Read every value below as a machine-learned estimate of what the stated method would give, not as a calculation or measurement. Some random noise has been added.

Estimated interfacial segregation energy (energy at the preferred interface site, taking the semiconductor interior as zero) for the TiN/Si(110) interface with a substitutional B atom (remark: an idealized interface) (ML-predicted r2SCAN meta-GGA): -1.3 eV.
We report the ML-predicted r2SCAN meta-GGA segregation energy (negative when the best interface site is more stable than a site inside the semiconductor) for a single Ga atom replacing Si placed at the a-Hf0.5Zr0.5O1.45N0.36-on-Si(100) interface (remark: an idealized interface; a learned potential made the glass) as 0.67 eV.
For Be at a site normally held by Si at the interface of HfH2 (relaxed from COD 2310961) on Si(100) (remark: an idealized interface), the dopant segregation energy (positive if the dopant prefers the semiconductor interior to every interface site) at the ML-predicted r2SCAN meta-GGA level of theory is -2.17 eV.
Method: ML-predicted r2SCAN meta-GGA; property: bulk-to-interface segregation energy; structure: a single Hf interstitial at the interface of Sc2Pt on Si(100) (remark: an idealized interface); value: -2.6 eV.
The dopant segregation energy (positive if the dopant prefers the semiconductor interior to every interface site) obtained with ML-predicted r2SCAN meta-GGA for N occupying one Ge site at the interface between LaIr2 (relaxed from COD 2310884) and Ge(100) (remark: an idealized interface) is -1.95 eV.
For reference, the ML-predicted r2SCAN meta-GGA segregation energy (final minus initial energy as the dopant leaves the semiconductor interior for the best interface site) for one Ni atom in an interstitial position at the buried interface of WSi2-covered Si(100) (remark: an idealized interface) is about -1.2 eV.
System: the Cu interstitial located at the SiGe(110)/Cu boundary (remark: an idealized interface); functional: ML-predicted r2SCAN meta-GGA; best-site segregation energy (interface minus semiconductor interior): -1.91 eV.
Checked the ML-predicted r2SCAN meta-GGA best-site segregation energy (interface minus semiconductor interior) for interstitial Hf at the buried interface of Ti3Sb-covered Si(100) (remark: an idealized interface) and got -2.6 eV.
The interfacial segregation energy (energy at the preferred interface site, taking the semiconductor interior as zero) for In substituting for Si at the buried interface of TiNi2Ga-covered Si(111) (remark: an idealized interface), according to ML-predicted r2SCAN meta-GGA, is about -1.4 eV.
